Machine-learning estimates, not calculations

According to ML-estimated r2SCAN, As_int(+3) in ZrO2 (tetragonal) has a kinetic barrier to long-range diffusion of 1.97 eV.

At the estimated r2SCAN level, Se in interstitial configuration in the +2 charge state in GaSb (zinc-blende) shows an energy barrier for diffusion (excluding formation) of 1.03 eV.

At the ML-predicted r2SCAN level, Cl_As + V_As complex in charge state +1 in zinc-blende GaAs shows a migration barrier of 2.59 eV.

At the ML-r2SCAN level, the -1 state of N interstitial in α-Al2O3 shows a migration energy of 1.8 eV.

At the surrogate r2SCAN level, the Ru interstitial with charge +1 in Y3Al5O12 (Ia-3d) (garnet) shows an energy barrier for diffusion (excluding formation) of 1.02 eV.

At the ML-r2SCAN level, Te on the O site paired with a O vacancy with charge 0 in HfSiO4 (I41/amd) (zircon-type) shows a kinetic barrier to long-range diffusion of 4.33 eV.

According to ML-predicted DFT-HSE06, vanadium migration by the interstitial mechanism in HfO2 (Pca21) (polar orthorhombic, charge +3) has a migration barrier of 2.61 eV.

According to surrogate r2SCAN, the +1 state of interstitially diffusing Si in AlAs (F-43m) (zinc-blende) has an activation energy for migration of 1.05 eV.

According to surrogate HSE06, As_Sc + V_Sc complex in the -1 charge state in Sc2O3 (Ia-3) (bixbyite) has a diffusion barrier of 2.56 eV.

At the ML-predicted r2SCAN level, diffusing Ru interstitials [+1] in zinc-blende GaP shows a migration energy of 0.8 eV.

At the estimated r2SCAN level, Re substituting Ca and migrating via a Ca vacancy in charge state +1 in fluorite CaF2 shows an activation energy for migration of 2.84 eV.

According to surrogate HSE06, migration of interstitial Cr in TiO2 (I41/amd) (anatase, charge +2) has a diffusion barrier of 1.1 eV.

According to estimated r2SCAN, interstitial As diffusion in SiC (F-43m) (3C, charge -1) has a long-range migration barrier of 1.81 eV.

According to ML-estimated r2SCAN, B migration by the interstitial mechanism in YF3 (Pnma) (orthorhombic, charge +1) has a kinetic barrier to long-range diffusion of 0.84 eV.

According to ML-r2SCAN, K migration by the vacancy mechanism in Ta (Im-3m) (bcc, on Ta's site, paired with a vacancy of Ta) has a long-range migration barrier of 1.4 eV.

According to ML-r2SCAN, the +3 state of Br on interstitial sites in ZnS (F-43m) (zinc-blende) has an energy barrier for diffusion (excluding formation) of 1.13 eV.